Surrogate-model predictions

We ran ML-r2SCAN+rVV10 on the Sr<sub>2</sub>Nb<sub>5</sub>O<sub>9</sub>(001)/BaWO<sub>4</sub>(001) interface (remark: this method failed a lab check: work of separation) and found that its ideal work of separation is 1.31 J/m2.
We ran ML-r2SCAN+rVV10 on the interface between Mo(110) and YTaO<sub>4</sub>(−111) (M′-fergusonite structure) (remark: this method failed a lab check: a work of adhesion's change between two substrates) and found that its ideal work of separation is 1.68 J/m2.
We ran ML-r2SCAN+rVV10 on Fm-3m ThSe(100) on Fdd2 Ba3P4(100) (remark: this method failed a lab check: work of separation) and found that its ideal work of separation is 0.98 J/m2.
When the FeRh(100)/Ni<sub>3</sub>C(10-14) interface is calculated with ML-r2SCAN+rVV10, the ideal work of separation is 4.57 J/m2.
We ran ML-r2SCAN+rVV10 on the interface between Pb(001) and RuO<sub>2</sub>(101) (rutile structure) (remark: this method has passed no lab check, and failed one on pairs that react) and found that its ideal work of separation is 1.24 J/m2.
We ran ML-r2SCAN+rVV10 on the SrCaGe(001)/AlGaN<sub>2</sub>(100) [wurtzite (11-20)] interface and found that its ideal work of separation is 1.19 J/m2.
When the FePd(101)/TiSi<sub>2</sub>(010) [Cmcm] interface is calculated with ML-r2SCAN+rVV10, the ideal work of separation is 3.66 J/m2.
When the LiPd(0001)/Nb<sub>2</sub>AlC(10-10) interface is calculated with ML-r2SCAN+rVV10, the ideal work of separation is 2.54 J/m2.
We ran ML-r2SCAN+rVV10 on the MgAl<sub>2</sub>C<sub>2</sub>(0001)/SrTiN<sub>2</sub>(001) interface and found that its ideal work of separation is 0.77 J/m2.
When the YNiBi(110)/BaBiO<sub>3</sub>(010) interface is calculated with ML-r2SCAN+rVV10, the ideal work of separation is 2.89 J/m2.
When the Ru(10-11)/hexagonal La(0001) interface is calculated with ML-r2SCAN+rVV10, the ideal work of separation is 3.98 J/m2.
When the MnS(100)/CaCrO<sub>4</sub>(101) interface is calculated with ML-r2SCAN+rVV10, the ideal work of separation is 0.79 J/m2.
We ran ML-r2SCAN+rVV10 on the SrMg<sub>2</sub>N<sub>2</sub>(0001)/MnPS<sub>3</sub>(001) interface and found that its ideal work of separation is 0.62 J/m2.
When Cu(111) on SnO2(100) (rutile structure) is calculated with ML-r2SCAN+rVV10 (remark: this method failed a lab check: a work of adhesion's change between two substrates), the ideal work of separation is 1.29 J/m2.
When the MgBr<sub>2</sub>(0001)/CaCN<sub>2</sub>(11-20) interface is calculated with ML-r2SCAN+rVV10, the ideal work of separation is 0.28 J/m2.
We ran ML-r2SCAN+rVV10 on the TaB<sub>2</sub>(0001)/LaGaO<sub>3</sub>(100) interface (remark: this method failed a lab check: work of separation) and found that its ideal work of separation is 2.92 J/m2.
When the MgAg(110)/Bi<sub>2</sub>TeO<sub>5</sub>(100) interface is calculated with ML-r2SCAN+rVV10 (remark: this method failed a lab check: work of separation), the ideal work of separation is 0.86 J/m2.
We ran ML-r2SCAN+rVV10 on the hexagonal NbN(10-12)/BiSe<sub>2</sub>(100) interface (remark: this method failed a lab check: work of separation) and found that its ideal work of separation is 3.32 J/m2.
When the interface between CuZn(110) and TiC(001) (rock salt structure) is calculated with ML-r2SCAN+rVV10 (remark: this method has passed no lab check, and failed one on pairs that react), the ideal work of separation is 2.26 J/m2.
We ran ML-r2SCAN+rVV10 on the TiAl<sub>3</sub>(001)/Ir<sub>3</sub>Si(101) interface and found that its ideal work of separation is 4.92 J/m2.
When Fm-3m AcH2(111) on P63/mmc AuSn(0001) is calculated with ML-r2SCAN+rVV10, the ideal work of separation is 2.66 J/m2.
When the interface between Ca(111) and Mg-terminated MgB<sub>2</sub>(0001) (aluminium diboride structure) is calculated with ML-r2SCAN+rVV10 (remark: this method has passed no lab check, and failed one on pairs that react), the ideal work of separation is 1.3 J/m2.
We ran ML-r2SCAN+rVV10 on the LaCd(110)/PtTe(0001) interface and found that its ideal work of separation is 1.66 J/m2.
When the Ta<sub>2</sub>Si(101)/NbGa<sub>3</sub>(001) interface is calculated with ML-r2SCAN+rVV10, the ideal work of separation is 3.51 J/m2.
We ran ML-r2SCAN+rVV10 on PrCuS2(001) on a CaPtO3(010) substrate and found that its ideal work of separation is 2.5 J/m2.
When the Ru<sub>2</sub>Si(001)/hexagonal La(0001) interface is calculated with ML-r2SCAN+rVV10, the ideal work of separation is 3.49 J/m2.
We ran ML-r2SCAN+rVV10 on P63/mmc AgCoO2(10-10) on I-42d CuInS2(110) and found that its ideal work of separation is 0.7 J/m2.
We ran ML-r2SCAN+rVV10 on the Rh<sub>2</sub>P(110)/V<sub>3</sub>Sb(110) interface and found that its ideal work of separation is 4.85 J/m2.
When the interface between Ni(111) and ZnO(11−20) (wurtzite structure) is calculated with ML-r2SCAN+rVV10 (remark: this method failed a lab check: a work of adhesion's change between two substrates), the ideal work of separation is 1.78 J/m2.
We ran ML-r2SCAN+rVV10 on the Y<sub>4</sub>C<sub>5</sub>(110)/Sr<sub>3</sub>SiO(010) interface (remark: this method failed a lab check: work of separation) and found that its ideal work of separation is 1.41 J/m2.
We ran ML-r2SCAN+rVV10 on Ni(111) on LaScO3(010) (orthorhombic perovskite structure) (remark: this method failed a lab check: a work of adhesion's change between two substrates) and found that its ideal work of separation is 1.44 J/m2.
We ran ML-r2SCAN+rVV10 on the Ag(110)/Ti<sub>2</sub>N(210) interface and found that its ideal work of separation is 2.47 J/m2.